Estimates from a network trained on simulations for possibly hypothetical materials (not simulated directly).

Task: estimate the ML-r2SCAN with HSE06 band edges result for TiTe in contact with Si(100) (remark: this method failed a lab check).
Answer: electron barrier 0.3 eV

Task: estimate the ML-r2SCAN with HSE06 band edges result for YGa2 in contact with InGaAs2(110) (remark: this method failed a lab check).
Answer: electron barrier -0.2 eV

Q: What does ML-r2SCAN with HSE06 band edges give for Ni4B3 in contact with AlN(0001) (remark: this method failed a lab check)?
A: The electron barrier is 3.0 eV.

Task: estimate the ML-r2SCAN with HSE06 band edges result for MgLa in contact with AlGaN2(000-1) (remark: this method failed a lab check).
Answer: electron barrier 1.7 eV

Q: What does ML-r2SCAN with HSE06 band edges give for ZrNi2Ga in contact with InGaP2(110) (remark: this method failed a lab check)?
A: The electron barrier is 0.7 eV.

Task: estimate the ML-r2SCAN with HSE06 band edges result for Zn in contact with O-terminated diamond(110) (remark: this method failed a lab check).
Answer: electron barrier 3.7 eV

Task: estimate the ML-r2SCAN with HSE06 band edges result for VNi3 in contact with AlGaAs2(110) (remark: this method failed a lab check).
Answer: electron barrier 0.8 eV

Task: estimate the ML-r2SCAN with HSE06 band edges result for ScNi2 in contact with ZnO(0001) (remark: this method failed a lab check).
Answer: electron barrier -0.6 eV

Task: estimate the ML-r2SCAN with HSE06 band edges result for NbCr2 in contact with 3C-SiC(110) (remark: this method failed a lab check).
Answer: electron barrier 0.4 eV

Task: estimate the ML-r2SCAN with HSE06 band edges result for Bi in contact with c-BN(110) (remark: this method failed a lab check).
Answer: electron barrier 2.2 eV

Q: What does ML-r2SCAN with HSE06 band edges give for Co2Si in contact with Si(110), with segregated Ga (remark: this method failed a lab check)?
A: The electron barrier is 0.5 eV.

Q: What does ML-r2SCAN with HSE06 band edges give for TaB2 in contact with SiGe(110) (remark: this method failed a lab check)?
A: The electron barrier is 0.6 eV.

Q: What does ML-r2SCAN with HSE06 band edges give for FePt on ZnO(000-1) (remark: this method failed a lab check)?
A: The electron barrier is 0.2 eV.

Q: What does ML-r2SCAN with HSE06 band edges give for CuAl2 in contact with InAlAs2(001) (remark: this method failed a lab check)?
A: The electron barrier is 0.5 eV.

Q: What does ML-r2SCAN with HSE06 band edges give for Mg2Y on Si(001) (remark: this method failed a lab check)?
A: The electron barrier is 0.1 eV.

Task: estimate the ML-r2SCAN with HSE06 band edges result for PtAl2 in contact with AlN(10-10) (remark: this method failed a lab check).
Answer: electron barrier 2.8 eV

Task: estimate the ML-r2SCAN with HSE06 band edges result for TiIr3 in contact with Si(110), with segregated C (remark: this method failed a lab check).
Answer: electron barrier 0.7 eV

Q: What does ML-r2SCAN with HSE06 band edges give for AuSb2 in contact with AlGaN2(0001) (remark: this method failed a lab check)?
A: The electron barrier is 1.4 eV.

Q: What does ML-r2SCAN with HSE06 band edges give for RhSi on O-terminated diamond(111) (remark: this method failed a lab check)?
A: The electron barrier is 3.0 eV.

Q: What does ML-r2SCAN with HSE06 band edges give for CuGa2 in contact with c-BN(110) (remark: this method failed a lab check)?
A: The electron barrier is 2.4 eV.

Task: estimate the ML-r2SCAN with HSE06 band edges result for ScP in contact with c-BN(001) (remark: this method failed a lab check).
Answer: electron barrier 3.5 eV

Q: What does ML-r2SCAN with HSE06 band edges give for Re3B in contact with In2AsP(001) (remark: this method failed a lab check)?
A: The electron barrier is 0.0 eV.

Q: What does ML-r2SCAN with HSE06 band edges give for HfIr3 in contact with α-Ga2O3(11-20) (remark: this method failed a lab check)?
A: The electron barrier is 0.7 eV.

Task: estimate the ML-r2SCAN with HSE06 band edges result for ZrGa2 in contact with Ge(100) (remark: this method failed a lab check).
Answer: electron barrier 0.4 eV

Q: What does ML-r2SCAN with HSE06 band edges give for SnP3 in contact with 6H-SiC(000-1) (remark: this method failed a lab check)?
A: The electron barrier is 0.6 eV.

Q: What does ML-r2SCAN with HSE06 band edges give for LaRh2 in contact with BP(001) (remark: this method failed a lab check)?
A: The electron barrier is 1.2 eV.

Q: What does ML-r2SCAN with HSE06 band edges give for ZrAs on diamond(001) (remark: this method failed a lab check)?
A: The electron barrier is 4.2 eV.

Q: What does ML-r2SCAN with HSE06 band edges give for PdSb2 on InAlAs2(001) (remark: this method failed a lab check)?
A: The electron barrier is 0.8 eV.

Task: estimate the ML-r2SCAN with HSE06 band edges result for YPd3 on InAlP2(001) (remark: this method failed a lab check).
Answer: electron barrier 1.1 eV

Task: estimate the ML-r2SCAN with HSE06 band edges result for BaSi in contact with 3C-SiC(100) (remark: this method failed a lab check).
Answer: electron barrier 0.4 eV

Q: What does ML-r2SCAN with HSE06 band edges give for NiGe in contact with 3C-SiC(100) (remark: this method failed a lab check)?
A: The electron barrier is 0.6 eV.

Q: What does ML-r2SCAN with HSE06 band edges give for ScPt3 in contact with Ga2AsSb(001) (remark: this method failed a lab check)?
A: The electron barrier is 0.1 eV.